Predictions of a model fitted to DFT for materials that may not exist.

With ML-r²SCAN, we obtain for a (101)-oriented CaCu<sub>4</sub>Zn<sub>8</sub> surface (I4/mmm, no. 139) a work function Φ of 3.9 eV. With ML-r²SCAN, we obtain for Ba<sub>5</sub>V<sub>3</sub>O<sub>12</sub>F apatite a static dielectric constant κ of 11. With ML-r2SCAN+rVV10, we obtain for LiMgBeYO<sub>4</sub> (I-4, no. 82) a bulk elastic modulus of 142 GPa. With ML-r²SCAN, we obtain for melt-quenched amorphous Si-Ge-Al-O (cation ratio Si:Ge:Al = 81:14:5) (remark: a learned potential made the glass) a dielectric constant κ (static) of 4.1.